Surrogate-model predictions for materials that may not exist (not first-principles results):

[ML-r2SCAN+rVV10] BaY2BiAuO (C2/m): formation enthalpy = -1.74 eV atom⁻¹
[ML-r2SCAN with HSE06 band edges] Sr4Hf3SnO12 (P-1), substitutional As on the O site (remark: further charges may be stable): E(−/0) - E_VBM = 3.19 eV
[ML-r2SCAN+rVV10] (01-11) BaAl2Ge2 surface (P-3m1): E_vac − EF = 3.32 eV
[ML-r2SCAN with HSE06 band edges] V3Ir/4H-SiC (000-1) (remark: this method failed a lab check): ΦBn = 1.40 eV